These calculated values have been blurred a little, so none is exact.

For AlAs0.5Sb0.5/InAs on AlAs0.5Sb0.5(001), the valence band discontinuity ΔEv (positive if higher in AlAs₀.₅Sb₀.₅) at the approximate HSE06 + spin-orbit coupling level of theory is -0.10 eV.
This section concerns AlSb/Al0.375Ga0.625Sb on InAs(001), whose valence band discontinuity ΔEv (positive if higher in AlSb) in approximate HSE06 + spin-orbit coupling is -0.42 eV.
Q: What is the approximate HSE06 + spin-orbit coupling valence band discontinuity ΔEv (positive if higher in GaAs) for the interface of GaAs with ZnS₀.₂₅Se₀.₇₅ on GaAs(110)? A: 1.2 eV.
The approximate HSE06 + spin-orbit coupling data give the valence band discontinuity ΔEv (positive if higher in AlP₀.₆₈₇₅Sb₀.₃₁₂₅) for the interface of AlP₀.₆₈₇₅Sb₀.₃₁₂₅ with In₀.₄₃₇₅Al₀.₅₆₂₅P on GaAs(001) as about 0.7 eV.
With approximate HSE06 + spin-orbit coupling, the valence band discontinuity ΔEv (positive if higher in Mg₀.₁₂₅Cd₀.₁₈₇₅Zn₀.₆₈₇₅O) for the interface of Mg₀.₁₂₅Cd₀.₁₈₇₅Zn₀.₆₈₇₅O with Cd₀.₁₈₇₅Zn₀.₈₁₂₅O on Cd₀.₁₈₇₅Zn₀.₈₁₂₅O(0001) (remark: this method failed a lab check: barrier for holes) is -0.17 eV.
Checked the approximate HSE06 + spin-orbit coupling valence band discontinuity ΔEv (positive if higher in Ge) for the interface of Ge with Si₀.₂₁₈₇₅Ge₀.₆₈₇₅Sn₀.₀₉₃₇₅ on Ge(001) and got about -0.18 eV.
Result for the interface of In₀.₅₆₂₅Ga₀.₄₃₇₅P with GaP₀.₆₂₅Sb₀.₃₇₅ on In₀.₀₆₂₅Al₀.₉₃₇₅P(001), approximate HSE06 + spin-orbit coupling level, valence band discontinuity ΔEv (positive if higher in In₀.₅₆₂₅Ga₀.₄₃₇₅P): -0.69 eV.
For the interface of Si₀.₅Ge₀.₅ with Si₀.₆₂₅Ge₀.₃₇₅ on Si₀.₅Ge₀.₅(001), we find the approximate HSE06 + spin-orbit coupling valence band discontinuity ΔEv (positive if higher in Si₀.₅Ge₀.₅) to be 0.18 eV.
For In0.4375Al0.5625As/In0.5625Al0.4375As0.5625P0.4375 on InP(110), approximate HSE06 + spin-orbit coupling gives the valence band discontinuity ΔEv (positive if higher in In₀.₄₃₇₅Al₀.₅₆₂₅As) as 0.06 eV.
Method: approximate dielectric-dependent hybrid + spin-orbit coupling; property: valence band discontinuity ΔEv (positive if higher in PbSn₀.₅Ti₀.₅O₃); structure: the interface of PbSn₀.₅Ti₀.₅O₃ with KTaO₃ on KTaO₃(001); value: about 0.83 eV.
